Surrogate-model predictions

1. SiC, interstitial N atoms in charge state +3, 4H: estimated r2SCAN migration energy 1.63 eV
2. hcp Co, Te on the Co site paired with a Co vacancy: estimated r2SCAN migration energy 0.98 eV
3. InGaZnO4 (space group P2/m), interstitially diffusing Ba in charge state +2, ordered crystalline: ML-estimated HSE06 activation energy for migration 1.34 eV
4. TiSi2, Zr_Si with a neighbouring V_Si, C54: estimated r2SCAN rate-limiting migration barrier 1.59 eV
5. ZrO2, interstitial Co atom carrying total charge +1, tetragonal: surrogate HSE06 migration barrier 1.99 eV
6. AlAs, +1 state of Cl(As) diffusing via V(As), zinc-blende: surrogate r2SCAN migration energy 2.57 eV
7. ZrSiO4 (space group I41/amd), As migration by the interstitial mechanism, zircon-type, charge +1: ML-predicted r2SCAN migration energy 0.64 eV
8. GaN, O_N with a neighbouring V_N in the +4 charge state, wurtzite: ML-estimated r2SCAN energy barrier for diffusion (excluding formation) 2.43 eV